Machine-learning estimates for known or invented materials:

ML-r²SCAN run on KCr27S42 (space group P-3) finished: estimated E_g = 0.0 eV